Machine-learning estimates for real and hypothetical materials (not simulated directly).

[ML-r2SCAN+rVV10 with HSE06 band edges] cubic TiC(100)/tetragonal BaTiO3(100) (remark: this method failed a lab check): Ec − EF at the interface = 0.56 eV
[ML-r2SCAN+rVV10 with HSE06 band edges] Fm-3m Ag(111) on P63/mmc BaNiO3(10-10) (remark: this method failed a lab check): Ec − EF at the interface = 0.76 eV
[ML-r2SCAN+rVV10 with HSE06 band edges] hexagonal Ti(10-10)/tetragonal AlInP2(112) [zincblende (110)] (remark: this method failed a lab check): Ec − EF at the interface = 0.92 eV
[ML-r2SCAN+rVV10 with HSE06 band edges] cubic Ir(111)/cubic InAs(110) (remark: this method failed a lab check): Ec − EF at the interface = -0.56 eV
[ML-r2SCAN+rVV10 with HSE06 band edges] cubic Ta3Al2C(100)/ilmenite-type CaSnO3(10-14) (remark: this method failed a lab check): Ec − EF at the interface = 0.52 eV
[ML-r2SCAN+rVV10 with HSE06 band edges] cubic HoTe(100)/MgIr2Te4(100) [I-4], lattice match 3 (remark: this method failed a lab check; 4f levels left out): Ec − EF at the interface = 0.63 eV
[ML-r2SCAN+rVV10 with HSE06 band edges] hexagonal Ho(0001)/orthorhombic PtO2(100) (remark: this method failed a lab check; 4f levels left out): Ec − EF at the interface = 0.89 eV
[ML-r2SCAN+rVV10 with HSE06 band edges] WC-type ZrTe(10-11)/monoclinic BiS2(10-1) (remark: this method failed a lab check): Ec − EF at the interface = 0.48 eV
[ML-r2SCAN+rVV10 with HSE06 band edges] cubic VH2(111)/orthorhombic BaPdS2(110) (remark: this method failed a lab check): Ec − EF at the interface = 0.22 eV
[ML-r2SCAN+rVV10 with HSE06 band edges] P63/mmc Sm(0001) on P63/mmc MoS2(0001) (remark: this method failed a lab check; 4f levels left out): Ec − EF at the interface = 0.53 eV
[ML-r2SCAN+rVV10 with HSE06 band edges] cubic Laves phase YPt2(111)/M'-GdTaO4(001) (remark: this method failed a lab check; 4f levels left out): Ec − EF at the interface = 1.31 eV
[ML-r2SCAN+rVV10 with HSE06 band edges] fcc Cu(110)/ilmenite-type CaSnO3(0001) (remark: this method failed a lab check): Ec − EF at the interface = 0.66 eV
[ML-r2SCAN+rVV10 with HSE06 band edges] L12 NbIr3(110)/tetragonal HgCdTe2(100) [zincblende (110)] (remark: this method failed a lab check): Ec − EF at the interface = -0.35 eV
[ML-r2SCAN+rVV10 with HSE06 band edges] cubic MgPd(110)/orthorhombic Si2N2O(100) (remark: this method failed a lab check): Ec − EF at the interface = 3.70 eV
[ML-r2SCAN+rVV10 with HSE06 band edges] α-Al(111)/monoclinic TaON(11-1) (remark: this method failed a lab check): Ec − EF at the interface = 0.36 eV
[ML-r2SCAN+rVV10 with HSE06 band edges] trigonal Sc2C(0001)/cubic ZnS(100), lattice match 2 (remark: this method failed a lab check): Ec − EF at the interface = 1.20 eV